Estimates from a network trained on simulations (not simulated directly).

ML-r2SCAN predicts that Mg3Sc9Ga8Cu6Au6 in Fdd2 has a plasma frequency of 2.55 eV.
ML-r2SCAN gives Sr3Nb14Fe7Si11Pt4 in Pm a plasma frequency of 1.48 eV.
ML-r2SCAN gives TaNiPdPt in I-4m2 a plasma frequency of 4.55 eV.
ML-r2SCAN gives Cu6Si5 in Immm a plasma frequency of 5.32 eV.
ML-r2SCAN predicts that CaCuAl4As2 in R-3m has a plasma frequency of 3.49 eV.
ML-r2SCAN gives SmFeSi in P4/nmm a plasma frequency of 2.13 eV.
ML-r2SCAN gives LaZr2Co9 in R-3m a plasma frequency of 2.62 eV.
ML-r2SCAN predicts that Nb3As3C in Fd-3m has a plasma frequency of 2.78 eV.
ML-r2SCAN gives Pd16BBi7 in P1 a plasma frequency of 2.84 eV.
ML-r2SCAN gives Ca9Al12V20Si6Ge12 in P-62m a plasma frequency of 1.24 eV.
ML-r2SCAN gives W4Ge3 in P63/mmc a plasma frequency of 3.69 eV.
ML-r2SCAN gives Mg2As3NiGe4 in P-4m2 a plasma frequency of 3.89 eV.
ML-r2SCAN predicts that MoPt2GeSi2 in Pmc21 has a plasma frequency of 3.32 eV.
ML-r2SCAN predicts that Zr2TaCr2Co9Pd2 in Pm has a plasma frequency of 2.05 eV.
ML-r2SCAN gives LiCa6Al5SnAu8 in R-3 a plasma frequency of 2.99 eV.
ML-r2SCAN predicts that Li2Y6N7 in Pma2 has a plasma frequency of 1.66 eV.